Surrogate-model predictions

1. hafnon (hafnium silicate), Mo–Sn defect pair (Mo<sub>Si</sub>–Sn<sub>Hf</sub>): surrogate HSE binding energy (positive if they attract) (Mo_Si(+2) + Sn_Hf(0) → Mo_Si–Sn_Hf(+2)) 0.1 eV
2. 4H-silicon carbide, Al–Cl defect pair (Al<sub>Si</sub>–Cl<sub>Si</sub>): ML-estimated HSE binding energy (positive if they attract) (Al_Si(-1) + Cl_Si(+2) → Al_Si–Cl_Si(+1)) 1.05 eV
3. Si (silicon), Sb–Na defect pair (Sb<sub>Si</sub>–Na<sub>i</sub>): surrogate HSE binding energy (positive if they attract) (Fermi level at mid-gap) -0.39 eV
4. β-Ga2O3 (C2/m), P on Ga's site next to interstitial Ni: ML-predicted HSE binding energy (positive if they attract) (between neutral defects) 0.82 eV
5. beta-silicon nitride, C–Mg defect pair (C<sub>N</sub>–Mg<sub>Si</sub>): surrogate HSE binding energy (positive if they attract) (C_N(-1) + Mg_Si(-2) → C_N–Mg_Si(-3)) -2.08 eV
6. AlN (aluminum nitride), Sn–Cr defect pair (Sn<sub>Al</sub>–Cr<sub>i</sub>): estimated HSE binding energy (positive if they attract) (Sn_Al(0) + Cr_i(0) → Sn_Al–Cr_i(0)) 1.16 eV
7. GaAs (gallium arsenide), B–Mn defect pair (B<sub>Ga</sub>–Mn<sub>i</sub>): surrogate HSE binding energy (positive if they attract) (between neutral defects) 0.21 eV
8. sinoite (disilicon dinitride oxide), Zn–Ni defect pair (Zn<sub>Si</sub>–Ni<sub>i</sub>): surrogate HSE binding energy (positive if they attract) (Zn_Si(0) + Ni_i(+1) → Zn_Si–Ni_i(+1)) 1.94 eV
9. ZnO (zinc oxide), As–vacancy defect pair (As<sub>O</sub>–V<sub>O</sub>): ML-estimated HSE binding energy (positive if they attract) (between neutral defects) 0.83 eV
10. monoclinic ZrO2 (P21/c), Si on Zr's site next to Zn on Zr's site: ML-estimated HSE binding energy (positive if they attract) (Si_Zr(+1) + Zn_Zr(+1) → Si_Zr–Zn_Zr(+2)) 0.65 eV
11. theta-alumina, La–Na defect pair (La<sub>Al</sub>–Na<sub>Al</sub>): estimated HSE binding energy (positive if they attract) (La_Al(+1) + Na_Al(+1) → La_Al–Na_Al(+2)) 0.63 eV
12. ZnSe (zinc selenide), Ga–Li defect pair (Ga<sub>Zn</sub>–Li<sub>Zn</sub>): ML-HSE binding energy (positive if they attract) (Ga_Zn(+1) + Li_Zn(-1) → Ga_Zn–Li_Zn(0)) 0.44 eV
13. low quartz (silica), C–Sc defect pair (C<sub>Si</sub>–Sc<sub>Si</sub>): ML-HSE binding energy (positive if they attract) (Fermi level at the conduction band's bottom) 0.4 eV
14. monoclinic HfO2 (P21/c), W on Hf's site next to interstitial Cu: ML-HSE binding energy (positive if they attract) (Fermi level at the conduction band's bottom) 0.7 eV
15. Ge (germanium), C–O defect pair (C<sub>i</sub>–O<sub>i</sub>): estimated HSE binding energy (positive if they attract) (C_i(0) + O_i(0) → C_i–O_i(0)) 1.26 eV
16. GaN (gallium nitride), Li–Sr defect pair (Li<sub>Ga</sub>–Sr<sub>Ga</sub>): ML-estimated HSE binding energy (positive if they attract) (between neutral defects) 1.83 eV
17. diamond (carbon), Mg–Sr defect pair (Mg<sub>C</sub>–Sr<sub>C</sub>): estimated HSE binding energy (positive if they attract) (Mg_C(0) + Sr_C(0) → Mg_C–Sr_C(0)) 8.02 eV
18. 2H-tungsten disulfide, I–Mg defect pair (I<sub>S</sub>–Mg<sub>W</sub>): ML-estimated HSE binding energy (positive if they attract) (I_S(+1) + Mg_W(-2) → I_S–Mg_W(-1)) 1.38 eV
19. ZrSiO4 (I41/amd), La on Si's site next to Li on Si's site: surrogate HSE binding energy (positive if they attract) (La_Si(0) + Li_Si(0) → La_Si–Li_Si(0)) 1.63 eV
20. Cu<sub>2</sub>O (cuprous oxide) (Pn-3m), Sr–O defect pair (Sr<sub>Cu</sub>–O<sub>i</sub>): estimated HSE binding energy (positive if they attract) (Fermi level at the valence band's top) 0.56 eV
21. InGaZnO4 (indium gallium zinc oxide) (P2/m), complex of a B dopant on a Zn site and a Ti dopant on an In site, ordered alloy: surrogate HSE binding energy (positive if they attract) (Fermi level at the conduction band's bottom) -0.18 eV
22. bixbyite indium oxide, Li–O defect pair (Li<sub>In</sub>–O<sub>i</sub>): ML-predicted HSE binding energy (positive if they attract) (Li_In(-1) + O_i(+1) → Li_In–O_i(0)) 2.43 eV
23. cubic boron arsenide, S–F defect pair (S<sub>As</sub>–F<sub>i</sub>): surrogate HSE binding energy (positive if they attract) (between neutral defects) 2.85 eV
24. tetragonal strontium titanate (I4/mcm), As–Hf defect pair (As<sub>O</sub>–Hf<sub>Sr</sub>): ML-estimated HSE binding energy (positive if they attract) (As_O(-1) + Hf_Sr(+1) → As_O–Hf_Sr(0)) 0.46 eV
25. c-boron nitride, Ag–vacancy defect pair (Ag<sub>B</sub>–V<sub>N</sub>): ML-predicted HSE binding energy (positive if they attract) (Fermi level at the conduction band's bottom) 3 eV
26. CaF2 (Fm-3m), Sn on Ca's site next to interstitial C: surrogate HSE binding energy (positive if they attract) (Sn_Ca(-2) + C_i(-1) → Sn_Ca–C_i(-3)) 0.67 eV
27. rutile tin dioxide, C–Mg defect pair (C<sub>O</sub>–Mg<sub>Sn</sub>): ML-estimated HSE binding energy (positive if they attract) (Fermi level at the conduction band's bottom) 1.51 eV
28. zinc blende Si<sub>0.5</sub>Ge<sub>0.5</sub>, K–H defect pair (K<sub>Ge</sub>–H<sub>i</sub>), ordered alloy phase: ML-predicted HSE binding energy (positive if they attract) (K_Ge(-1) + H_i(+1) → K_Ge–H_i(0)) 1.46 eV
29. rhombohedral perovskite lanthanum aluminate, Ta–Cr defect pair (Ta<sub>Al</sub>–Cr<sub>i</sub>): ML-predicted HSE binding energy (positive if they attract) (Ta_Al(0) + Cr_i(-1) → Ta_Al–Cr_i(-1)) 0.95 eV
30. anatase titanium dioxide (I4<sub>1</sub>/amd), K–Li defect pair (K<sub>i</sub>–Li<sub>i</sub>): surrogate HSE binding energy (positive if they attract) (Fermi level at the host's own trapped hole's level) -0.03 eV
31. cubic Sc2O3 (Ia-3), Al on Sc's site next to interstitial Na: estimated HSE binding energy (positive if they attract) (Al_Sc(+1) + Na_i(+1) → Al_Sc–Na_i(+2)) 0.23 eV
32. InP (indium phosphide), Ga–Re defect pair (Ga<sub>In</sub>–Re<sub>In</sub>): estimated HSE binding energy (positive if they attract) (between neutral defects) -0.02 eV